ML-r2SCAN gives an amorphous SiO₂–HfO₂ dielectric stack whose Be–W–O interlayer contains 3.6×10¹⁴ cations per square centimetre (50% Be and 50% W) (remark: a learned potential made the glass; this method failed a lab check; the HfO2 is largely crystalline) a threshold voltage shift ΔV_th of 0.01 V. ML-r2SCAN gives the (010) surface of Ca2PdSn2 (C2/m) a vacuum work function of 3.7 eV. an ML model of a learned potential gives amorphous Si₀.₇₃La₀.₂₃Mg₀.₀₄O₁.₈₄₅ a mass density (ρ) of 3.2 g/cm3. ML-r2SCAN gives amorphous zirconia with a RuSi₃ overlayer, with 2 interfacial O atoms per nm² (remark: a learned potential made the glass) a W_sep (unrelaxed) of 2.8 J/m2. ML-r2SCAN gives Sr₃La₃In₆Cu₂Ge₄ (P3̄m1) an estimated bandgap of 0.0 eV. ML-r2SCAN with HSE06 band edges predicts that YS on ZnO(10-10) (remark: this method failed a lab check) has a Φ_Bn of -0.1 eV. ML-r2SCAN+U predicts that the cesium plutonium chloride Cs₂PuCl₅ (Pnma) has a formation enthalpy of -2.4 eV atom⁻¹. ML-r2SCAN+rVV10 predicts that cubic iridium(100) grown on hexagonal magnesium(101̄0), coincidence cell 4 (remark: this method failed a lab check) has a work of separation per unit area of 4.3 J/m2. ML-r2SCAN gives the neutral palladium vacancy in intermetallic LaRhPdSn (P6̄m2) (μ_Pd at the Pd-rich limit) a defect formation enthalpy ΔH_f of 1.2 eV. ML-HSE06+SOC gives InAs/MgSe0.875Te0.125 on InP(001) (remark: this method failed a lab check) a conduction band step from InAs to MgSe₀.₈₇₅Te₀.₁₂₅ of 1.2 eV. ML-r2SCAN predicts that Ti₄NiSn₂Ge₂Pt₃ (Pm) has a hole mass of 1.3 m₀. ML-r2SCAN gives Sc5Si3 on Si(001), with segregated N a specific interfacial energy of 0.2 J/m2.